Surrogate-model predictions

When Ba on the Hf sublattice adjacent to the C_i defect in monoclinic HfO2 is calculated with surrogate HSE06 (remark: shallow levels aren't counted), the energy of the -2/-3 transition below the conduction band bottom is 1.49 eV.